tantalum diselenide contact to monolayer arsenene | ML-r2SCAN+rVV10 with HSE06 band edges (remark: this method failed a lab check) | n-type barrier height 1.68 eV
indium(001) contact to monolayer germanium monosulfide | ML-r2SCAN+rVV10 with HSE06 band edges (remark: this method failed a lab check) | n-type barrier height 0.85 eV
monolayer InSe on Pt3Sn(111) | ML-r2SCAN+rVV10 with HSE06 band edges (remark: this method failed a lab check) | n-type barrier height 0.63 eV
palladium(111) contact to monolayer molybdenum disulfide | ML-r2SCAN+rVV10 with HSE06 band edges (remark: this method failed a lab check) | n-type barrier height 0.93 eV
titanium nitride (100) contact to monolayer α-In2Se3 (tetrahedral indium down) | ML-r2SCAN+rVV10 with HSE06 band edges (remark: this method failed a lab check) | n-type barrier height -0.11 eV
lead(111) contact to monolayer antimony telluride | ML-r2SCAN+rVV10 with HSE06 band edges (remark: this method failed a lab check) | n-type barrier height -0.25 eV
titanium ditelluride contact to monolayer WSi2N4 | ML-r2SCAN+rVV10 with HSE06 band edges (remark: this method failed a lab check) | n-type barrier height 2.00 eV
monolayer PdSe2 on Ir(100) | ML-r2SCAN+rVV10 with HSE06 band edges (remark: this method failed a lab check) | n-type barrier height 1.02 eV
zirconium silicon sulfide contact to monolayer WSi2N4 | ML-r2SCAN+rVV10 with HSE06 band edges (remark: this method failed a lab check) | n-type barrier height 1.91 eV
indium(101) contact to monolayer germanium monosulfide | ML-r2SCAN+rVV10 with HSE06 band edges (remark: this method failed a lab check) | n-type barrier height 0.81 eV
monolayer ZrS2 on Ni(100) | ML-r2SCAN+rVV10 with HSE06 band edges (remark: this method failed a lab check) | n-type barrier height 0.54 eV
nickel monoaluminide (110) contact to monolayer WSSe (S side down) | ML-r2SCAN+rVV10 with HSE06 band edges (remark: this method failed a lab check) | n-type barrier height 0.56 eV
scandium(10-10) contact to monolayer molybdenum ditelluride | ML-r2SCAN+rVV10 with HSE06 band edges (remark: this method failed a lab check) | n-type barrier height 0.76 eV
copper(111) contact to monolayer zirconium disulfide | ML-r2SCAN+rVV10 with HSE06 band edges (remark: this method failed a lab check) | n-type barrier height 0.33 eV
molybdenum(100) contact to monolayer molybdenum disulfide | ML-r2SCAN+rVV10 with HSE06 band edges (remark: this method failed a lab check) | n-type barrier height 0.79 eV
osmium(10-10) contact to monolayer bismuth oxychloride | ML-r2SCAN+rVV10 with HSE06 band edges (remark: this method failed a lab check) | n-type barrier height -0.22 eV